Estimates for ideal, clean interfaces

monoclinic ZrTe3(001)/cubic ScSb(100) by estimated r²SCAN+rVV10 -> work of separation 0.4 J m⁻²